Machine-learning estimates, not calculations

Calculations on LuS(100)/Bi2TeO5(100) with ML-estimated r²SCAN+rVV10 (remark: this method failed a lab check: work of separation) yield a work of separation per unit area of 1.19 J m⁻². With ML-estimated r²SCAN+rVV10, we obtain for Mo(110)/HfTe3(001) a work of separation per unit area of 1.91 J m⁻². With ML-estimated r²SCAN+rVV10, we obtain for Cd(10-10)/GaO2H(100) (remark: this method failed a lab check: work of separation) a work of separation per unit area of 0.42 J m⁻². With ML-estimated r²SCAN+rVV10, we obtain for I4/mcm Ta2Si(112) on P6322 BaAl2O4(0001) (remark: this method failed a lab check: work of separation) a work of separation per unit area of 2.12 J m⁻². With ML-estimated r²SCAN+rVV10, we obtain for IrO2(100)/SiGe(110) (remark: this method failed a lab check: work of separation) a work of separation per unit area of 3.01 J m⁻². With ML-estimated r²SCAN+rVV10, we obtain for SrZn2P2(0001)/BeS(111)B a work of separation per unit area of 1.21 J m⁻². With ML-estimated r²SCAN+rVV10, we obtain for CdTe(110)/SnO2(110) a work of separation per unit area of 0.93 J m⁻². With ML-estimated r²SCAN+rVV10, we obtain for the Cd(0001)–In2O3(0001) (corundum type) interface (remark: this method failed a lab check: a work of adhesion's change between two substrates) an interface separation energy of 1.14 J m⁻². With ML-estimated r²SCAN+rVV10, we obtain for Hf(0001)/AgYTe2(100) (remark: this method failed a lab check: work of separation) a work of separation per unit area of 2.11 J m⁻². With ML-estimated r²SCAN+rVV10, we obtain for Im-3m Ta(111) on Fm-3m Cu(100) a work of separation per unit area of 3.62 J m⁻². With ML-estimated r²SCAN+rVV10, we obtain for P63mc CdS(10-10) on Fm-3m Li2S(111) a work of separation per unit area of 0.64 J m⁻². Calculations on Ta2C(01-11)/Cu2CdSiTe4(103) with ML-estimated r²SCAN+rVV10 (remark: this method failed a lab check: work of separation) yield a work of separation per unit area of 1.98 J m⁻². With ML-estimated r²SCAN+rVV10, we obtain for YPt3(100)/PdS(001) (remark: this method failed a lab check: work of separation) a work of separation per unit area of 2.38 J m⁻². With ML-estimated r²SCAN+rVV10, we obtain for Im-3m Nb(111) on R-3c GaF3(0001) (remark: this method failed a lab check: work of separation) a work of separation per unit area of 3.04 J m⁻². With ML-estimated r²SCAN+rVV10, we obtain for Ho(10-10)/Re(0001) a work of separation per unit area of 3.89 J m⁻². Calculations on LuMg(110)/TaO2(100) with ML-estimated r²SCAN+rVV10 yield a work of separation per unit area of 2.14 J m⁻². Calculations on Cu15Si4(100)/Zn(0001) with ML-estimated r²SCAN+rVV10 yield a work of separation per unit area of 2.2 J m⁻². Calculations on NbGe2(0001)/FeNi3(100) with ML-estimated r²SCAN+rVV10 yield a work of separation per unit area of 4.49 J m⁻². Calculations on the Sr(111)–δ-MoN-structured MoN(10−11) interface with ML-estimated r²SCAN+rVV10 (remark: this method has passed no lab check, and failed one on pairs that react) yield an interface separation energy of 2.27 J m⁻². Calculations on PrHg(110)/Mg2Ge(110) with ML-estimated r²SCAN+rVV10 (remark: this method failed a lab check: work of separation) yield a work of separation per unit area of 1.55 J m⁻². Calculations on Sc(0001) on NbN(110) (rock salt structure) with ML-estimated r²SCAN+rVV10 (remark: this method has passed no lab check, and failed one on pairs that react) yield an interface separation energy of 4.15 J m⁻². Calculations on YPd3(110)/Bi2Al4O9(100) with ML-estimated r²SCAN+rVV10 (remark: this method failed a lab check: work of separation) yield a work of separation per unit area of 2.44 J m⁻². With ML-estimated r²SCAN+rVV10, we obtain for CrO2(100)/BaSb2O6(11-20) (remark: this method failed a lab check: work of separation) a work of separation per unit area of 1.26 J m⁻². Calculations on Ag3Sn(001)/Hf(10-11) with ML-estimated r²SCAN+rVV10 yield a work of separation per unit area of 2.95 J m⁻².